{"formula": "Lu5Se", "sg": "P4/mmm", "xc": "ML-r2SCAN", "Debye temperature [K]": 213}
{"formula": "ZnMoO4", "sg": "I-4", "xc": "ML-r2SCAN", "refractive index": 1.592}